Formula; Symmetry; Theory; Maximum longitudinal piezoelectric coefficient e_33* [C/m2]
Be4In3AlB4S16; P-4; ML-DFT (r2SCAN); 0.18
Ta2CoIrSn2; I-42d; ML-DFT (r2SCAN); 1.37
CsSr(SiO3)F; P-6m2; ML-DFT (r2SCAN); 0.04
Li2GeWO6; Pnn2; ML-DFT (r2SCAN); 1.45
MnGaCo4Bi2O14; Cc; ML-r²SCAN+U and HSE06; 0.72
LaScSi2O7; C2; ML-DFT (r2SCAN); 0.75
Na2HgGe2S6; Cc; ML-DFT (r2SCAN); 0.47
LiBa4SbTe3; P3m1; ML-r²SCAN+rVV10 and r²SCAN; 0.21
Mg3Be2Cd3Se4S4; I-42m; ML-DFT (r2SCAN); 0.24
Sr2Ag2SeSF2; P4mm; ML-DFT (r2SCAN); 0.09
ZnFeHf(PO4)3; R3c; ML-r²SCAN+U and HSE06; 0.14
Al2Ge2O7; P4_32_12; ML-DFT (r2SCAN); 0.02